{"compound": "TiAs", "space_group": "Fm-3m", "system": "(211) facet", "method": "ML-DFT (PBEsol)", "vacuum work function [eV]": 4.1}
{"compound": "Nb9B3Ir16Ru15", "space_group": "R3m", "system": "(11-20) facet", "method": "ML-RPBE", "vacuum work function [eV]": 4.4}
{"compound": "Ta3Ga", "space_group": "Pm-3n", "system": "(310) facet", "method": "ML-DFT (r2SCAN)", "vacuum work function [eV]": 4.1}
{"compound": "Be2SnN", "space_group": "P63/mmc", "system": "(10-10) facet", "method": "ML-DFT (r2SCAN)", "vacuum work function [eV]": 3.9}
{"compound": "Ni6Bi2BN", "space_group": "P4/nmm", "system": "(001) facet", "method": "ML-DFT (r2SCAN)", "vacuum work function [eV]": 4.0}
{"compound": "Sc6GaS4", "space_group": "Cmcm", "system": "(110) surface", "method": "ML-DFT (PBEsol)", "vacuum work function [eV]": 3.1}
{"compound": "La3AuSi3", "space_group": "C2/m", "system": "(20-1) surface", "method": "ML-r²SCAN+rVV10", "vacuum work function [eV]": 2.5}
{"compound": "Si7Zn", "space_group": "Pmmm", "system": "(014) facet", "method": "ML-DFT (r2SCAN)", "vacuum work function [eV]": 4.8}